Machine-learning estimates, not calculations

the KCl(110) (Fm-3m)/HfS2(0001) (P-3m1) interface was studied in ML-r²SCAN+rVV10, where its work of separation equals 0.21 J/m².
the TbN(100) (Fm-3m)/CaGe2O5(010) (P-1) interface was studied in ML-r²SCAN+rVV10, where its work of separation equals 1.13 J/m².
Within ML-r²SCAN+rVV10, Sn(100) on top of PtCoO2(01−12) (remark: this method has passed no lab check, and failed one on pairs that react) is found to have a work of separation of 1.49 J/m².
Within ML-r²SCAN+rVV10, the La2O3(0001) (P-3m1)/Pr2O3(0001) (P-3m1) interface is found to have a work of separation of 2.19 J/m².
Within ML-r²SCAN+rVV10, F-43m CdTe(110) on R-3m NaInS2(10-14) is found to have a work of separation of 0.27 J/m².
Tl(0001) on top of Y-terminated YB2(11−21) was studied in ML-r²SCAN+rVV10 (remark: this method has passed no lab check, and failed one on pairs that react), where its work of separation equals 1.33 J/m².
the Ba2MgWO6(110) (Fm-3m)/BP(110) (F-43m) interface was studied in ML-r²SCAN+rVV10, where its work of separation equals 1.32 J/m².
Within ML-r²SCAN+rVV10, Li(110) on Ti-ended CaTiO3(010) (orthorhombic perovskite structure) (remark: this method failed a lab check: a work of adhesion's change between two substrates) is found to have a work of separation of 1.91 J/m².
the CoPt(101) (P4/mmm)/Cr3C(010) (Pnma) interface was studied in ML-r²SCAN+rVV10, where its work of separation equals 5.49 J/m².
Within ML-r²SCAN+rVV10, the Hf5Ge3(10-11) (P63/mcm)/TiTc(111) (Pm-3m) interface is found to have a work of separation of 4.35 J/m².
Fm-3m Pt(100) on Fm-3m SrPo(100) was studied in ML-r²SCAN+rVV10 (remark: this method failed a lab check: work of separation), where its work of separation equals 1.94 J/m².
Within ML-r²SCAN+rVV10, the Zn(10-10) (P63/mmc)/HoMg(110) (Pm-3m) interface is found to have a work of separation of 2.12 J/m².
Within ML-r²SCAN+rVV10, Pmc21 ScAlN2(100) [wurtzite (11-20)] on Pnma LaBO3(011) is found to have a work of separation of 1.65 J/m².
Pna21 CdP2(110) on I41/a SrMoO4(001) was studied in ML-r²SCAN+rVV10, where its work of separation equals 0.59 J/m².
the LaRh2(111) (Fd-3m)/Rh(111) (Fm-3m) interface was studied in ML-r²SCAN+rVV10, where its work of separation equals 3.58 J/m².
Within ML-r²SCAN+rVV10, the Co(0001) (P63/mmc)/Ni3C(10-14) (R-3c) interface is found to have a work of separation of 4.3 J/m².
the HfB2(0001) (P6/mmm)/AlP(110) (F-43m) interface was studied in ML-r²SCAN+rVV10 (remark: this method failed a lab check: work of separation), where its work of separation equals 3.1 J/m².
Within ML-r²SCAN+rVV10, the YTaO4(001) (P2/c)/NbRuSb(110) (F-43m) interface is found to have a work of separation of 1.32 J/m².
Within ML-r²SCAN+rVV10, Fm-3m ScS(100) on R-3m B(10-11) (remark: this method failed a lab check: work of separation) is found to have a work of separation of 2.41 J/m².
the DyH2(111) (Fm-3m)/Ga2S3(010) (Cc) interface was studied in ML-r²SCAN+rVV10 (remark: this method failed a lab check: work of separation), where its work of separation equals 1.11 J/m².
the Pt3Ge2(100) (Pnma)/PbF2(111) (Fm-3m) interface was studied in ML-r²SCAN+rVV10 (remark: this method failed a lab check: work of separation), where its work of separation equals 0.72 J/m².
the K(111) (Im-3m)/YGa2(0001) (P6/mmm) interface was studied in ML-r²SCAN+rVV10, where its work of separation equals 1.34 J/m².
Within ML-r²SCAN+rVV10, the Ta(110) (Im-3m)/HfB2(10-11) (P6/mmm) interface is found to have a work of separation of 4.5 J/m².
the Ta3Al2C(100) (P4132)/TmIn3(100) (Pm-3m) interface was studied in ML-r²SCAN+rVV10, where its work of separation equals 2.93 J/m².